Calculated results with some random noise added

Formula, Space group, Case, Method, Remark, Result
bixbyite In2O3, Ia-3, Al_In-N_O complex, approximate HSE06, the host may rearrange around Al_In–N_O(+3), ε(+3/+2) referenced to the valence band edge 1.28 eV
monoclinic ZrO2, -, one Si atom in place of a host Zr atom as a nearest neighbour of substitutional Cl on the O site, approximate HSE06, Cl_O–Si_Zr(+5) can rearrange into a lower defect; Cl_O–Si_Zr(+5) may not be converged; the host may rearrange around Cl_O–Si_Zr(+3); the host may rearrange around Cl_O–Si_Zr(+5), E(+5/+3) − E_VBM -0.08 eV
polar orthorhombic HfO2, Pca21, complex of Y occupying one Hf site and Sr at a site normally held by Hf at nearest-neighbour separation, approximate HSE06, the host may rearrange around Sr_Hf–Y_Hf(+1), transition level above valence band (+1/0) 0.69 eV
α-Al2O3, -, F on O's site next to N on O's site, approximate HSE06, -, (+1/0) level measured from the valence band maximum 3.11 eV
C-type Sc2O3, -, substitutional Si on the Sc site with substitutional Mg on the Sc site as its nearest neighbour, approximate HSE06, -, ε(0/-2) above the valence band maximum 4.99 eV
wurtzite GaN, P63mc, F_N-Sn_Ga pair, approximate HSE06, -, ε(+3/+1) referenced to the valence band edge 1.13 eV
HfZrO4, Pc, "Sc at a site normally held by Hf immediately neighbouring the Ta_Hf substitutional defect, an ordered alloy", approximate HSE06, some electrons of Sc_Hf–Ta_Hf(-4) may be the host's own; some electrons of Sc_Hf–Ta_Hf(-5) may be the host's own, thermodynamic -4/-5 level above the valence band 5.74 eV
diamond cubic Si, -, 1NN complex of the Al_Si substitutional defect with a vacancy on the Si sublattice, approximate HSE06, -, transition level above valence band (0/-1) -0.48 eV
wurtzite AlN, P63mc, single B atom replacing Al adjacent to Ca occupying one Al site, approximate HSE06, -, ε(+1/0) referenced to the valence band edge 0.34 eV